formula & theory & electron barrier [eV] \\
\hline
Si$_2$N$_2$O(010) (sinoite type)/Ti(0001) interface & ML-r²SCAN+rVV10 with HSE06 band edges & 3.37 \\
Pt(111) on Si2N2O(110) (sinoite structure) & ML-r²SCAN+rVV10 with HSE06 band edges & 4.70 \\
LiYF$_4$(101) (scheelite type)/AgMg(110) interface & ML-r²SCAN+rVV10 with HSE06 band edges & 2.92 \\
CeO$_2$(111) (fluorite type)/Bi(0001) interface & ML-r²SCAN+rVV10 with HSE06 band edges & 0.90 \\
La$_2$O$_3$(0001) (A-type sesquioxide type)/Au(001) interface & ML-r²SCAN+rVV10 with HSE06 band edges & 3.03 \\
Hf-terminated SrHfO$_3$(010) (orthorhombic perovskite type)/Cu(001) interface & ML-r²SCAN+rVV10 with HSE06 band edges & 2.38 \\
Pb-terminated PbTiO$_3$(100) (tetragonal perovskite type)/Zn(0001) interface & ML-r²SCAN+rVV10 with HSE06 band edges & 1.26 \\
CaZrO$_3$(001) (orthorhombic perovskite type)/TiN(001) interface & ML-r²SCAN+rVV10 with HSE06 band edges & 1.17 \\
Ca-terminated CaZrO$_3$(010) (orthorhombic perovskite type)/Ce(001) interface & ML-r²SCAN+rVV10 with HSE06 band edges & 0.82 \\
Y$_2$SiO$_5$(001) (X2 oxyorthosilicate type)/TiAl(101) interface & ML-r²SCAN+rVV10 with HSE06 band edges & 2.40 \\
CuAlO$_2$(01−12) (delafossite type)/TiN(001) interface & ML-r²SCAN+rVV10 with HSE06 band edges & 0.95 \\
Cd(0001) on Sr2TiO4(001) (K2NiF4 structure) & ML-r²SCAN+rVV10 with HSE06 band edges & 0.87 \\
CuPd(110) on LiF(001) (rock salt structure) & ML-r²SCAN+rVV10 with HSE06 band edges & 6.39 \\
TiN(001) on La2O3(0001) (A-type sesquioxide structure) & ML-r²SCAN+rVV10 with HSE06 band edges & 1.27 \\
Y$_2$Si$_2$O$_7$(111) (thortveitite type)/Ta(110) interface & ML-r²SCAN+rVV10 with HSE06 band edges & 1.94 \\
CoAl(110) on C(111) (diamond structure) & ML-r²SCAN+rVV10 with HSE06 band edges & 4.00 \\